Machine-learning estimates, not calculations

We ran ML-predicted HSE06 on Be on Mo's site next to Si on Mo's site in 2H-MoS2 [P63/mmc] (remark: shallow levels aren't counted) and found that its transition level ε(-/2-) measured from the VBM is 0.53 eV.
When the Cu-Si pair (Cu<sub>i</sub>–Si<sub>Ga</sub>) in wurtzite gallium mononitride is calculated with surrogate HSE06 (remark: shallow levels aren't counted), the transition level ε(3+/2+) measured from the VBM is 0.02 eV.